Calculated results with some random noise added

According to approximate HSE06, the O_N substitutional defect with one C atom in place of a host B atom as its nearest neighbour in h-BN (space group P63/mmc) has a binding energy (attraction positive) for C_B(0) + O_N(+1) → C_B–O_N(+1) of -0.77 eV.